# Values estimated by a neural network for real and hypothetical materials (not simulated directly)

With ML-r2SCAN+rVV10, we obtain for Na₁₂Ag₃NpCl₁₆ in No. 229 a predicted VBM–CBM gap of 1.5 eV.
Calculations on Ru₂TaO₆ in No. 65 with ML-r2SCAN+rVV10, quasi-harmonic to first order yield an average linear CTE at 300 K (r2SCAN) of 3 ×10⁻⁶ K⁻¹.